Surrogate-model predictions

Formula  Theory  Work of separation W_sep [J/m²]
rhodium(110) deposited on dinickel silicide (101)  ML-r2SCAN+rVV10  4.57
I4/mcm W2B(211) on Pm-3m CuAu3(100)  ML-r2SCAN+rVV10  3.72
Ni3Sn4(100) deposited on tungsten carbide (10-10)  ML-r2SCAN+rVV10  3.28
palladium diarsenide (110) deposited on tin(110)  ML-r2SCAN+rVV10  1.46